Estimates, from a fitted model

For each compound: ML-estimated lattice constant a [Å]; ML-estimated compression modulus [GPa]; ML-estimated atomic volume Ω [Å³]; ML-estimated highest optical phonon frequency [cm^-1]; ML-estimated linear thermal expansion coefficient [10⁻⁶/K]
tetragonal Sr<sub>2</sub>NiO<sub>2</sub>I<sub>2</sub> (space group No. 139) 4.057, 37, 22.8, 549, 20.2
ErGa9Fe4N6 (space group P4_2/nmc) 6.67, 160, 12.53, 603, 10.8
trigonal V<sub>2</sub>PtO<sub>6</sub> (space group No. 162) 4.942, 110, 11.15, 835, 9.9
cubic Hf<sub>6</sub>Ge<sub>16</sub>H<sub>7</sub> (space group No. 225) 5.506, 100, 14.65, 812, 11.8
tetragonal Dy<sub>2</sub>N<sub>3</sub>Ge<sub>4</sub> (space group No. 92) 6.214, 110, 15.82, 613, 9.4
cubic AgRh (space group No. 221) 3.184, 160, 15.25, 199, 12.0
tetragonal Au<sub>5</sub>SiAs (space group No. 123) 5.496, 110, 17.50, 278, 16.2
elpasolite K<sub>2</sub>NaCoF<sub>6</sub> 8.60, 46, 13.99, 550, 25.6
tetragonal EuNiAsF (space group No. 129) 3.925, 73, 16.97, 296, 17.7
K8SbSn2 (space group R-3m) 8.15, 13, 42.4, 161, 38.0
Rb2MnO2F (space group Fm-3m) 5.736, 44, 18.05, 618, 21.3
tetragonal SrY<sub>4</sub>Si<sub>8</sub> (space group No. 139) 7.76, 79, 20.4, 406, 12.4
tetragonal Ge<sub>0.01</sub>Si<sub>0.99</sub>O<sub>2</sub> (space group No. 92) 5.372, 15, 13.87, 1200, 28.6
tetragonal Ba<sub>2</sub>ReNiS<sub>6</sub> (space group No. 87) 8.67, 57, 22.0, 425, 15.4
tetragonal La<sub>2</sub>In<sub>0.3</sub>Mg<sub>0.7</sub>Ge<sub>2</sub> (space group No. 127) 9.09, 63, 26.0, 245, 14.0
cubic Na<sub>0.6</sub>Sr<sub>0.4</sub>Pt<sub>2</sub> (space group No. 227) 7.71, 130, 18.51, 227, 12.3
cubic Fe<sub>0.08</sub>Co<sub>0.92</sub>Ge (space group No. 198) 5.453, 160, 12.71, 323, 13.3
cubic ScInZn<sub>2</sub> (space group No. 225) 6.36, 79, 18.29, 217, 17.6
tetragonal Ba<sub>3</sub>Dy<sub>2</sub>O<sub>5</sub>I<sub>2</sub> (space group No. 139) 4.372, 51, 22.8, 566, 15.9
Cu2ZnSn0.65Ge0.35Se4 (space group I-42m) 5.666, 64, 22.6, 257, 9.3
cubic Cu<sub>3</sub>NbS<sub>3.93</sub>Se<sub>0.07</sub> (space group No. 215) 5.526, 44, 20.3, 428, 11.5
cubic Cs<sub>2</sub>Sn<sub>0.97</sub>In<sub>0.1</sub>Br<sub>5.9</sub> (space group No. 225) 11.24, 11, 35.6, 218, 37.5
cubic Mg<sub>0.2</sub>Cu<sub>0.8</sub>CrScO<sub>4</sub> (space group No. 227) 8.24, 170, 10.74, 689, 6.8
tetragonal Ba<sub>2</sub>H<sub>4</sub>Ru (space group No. 139) 5.910, 36, 17.47, 1383, 16.7
tetragonal lanthanum chromate(V) (space group No. 98) 7.70, 110, 14.37, 862, 8.4
Ca(OC)2 (space group I4/mcm) 6.272, 63, 12.37, 1921, 14.4
cubic MgMn (space group No. 221) 3.534, 58, 17.50, 283, 20.4
Lu0.3Sc0.7FeO3 (space group P63cm) 6.48, 180, 11.46, 697, 8.6
trigonal Mn<sub>3</sub>Ta<sub>2</sub>ZnO<sub>9</sub> (space group No. 158) 5.297, 160, 11.54, 800, 7.9
Rb2Ni3Se2 (space group R-3m) 4.493, 30, 24.6, 314, 28.0
HoRu2P2 (space group I4/mmm) 3.938, 150, 15.31, 463, 10.8
LaCu3Mo4S12 (space group Im-3) 9.50, 90, 18.44, 441, 10.4